ML-HSE06 hybrid DFT gives a beryllium-for-sulfur substitution (Be$_\text{S}$) in RhSnS [P2$_1$/c] (remark: further charges may be stable) an E(0/-1) - E$_{VBM}$ of 0.2 eV.
ML-r2SCAN+rVV10 with HSE06 band edges predicts that Ag(001) on a K2NiF4-structured Sr$_2$TiO$_4$(001) substrate has an n-type SBH of 1.2 eV.
ML-r2SCAN+rVV10 with HSE06 band edges predicts that Cmcm Gd3NbO7(010) on P-42m AgIn5Se8(001) (remark: 4f levels left out) has a valence band offset ΔE$_v$ (positive if lower in the substrate) of -1.1 eV.
ML-r2SCAN meta-GGA gives Ti$_2$Co$_3$Si$_{10}$W$_9$ [P-3m1] a ρ(300 K) of 54 uOhm cm.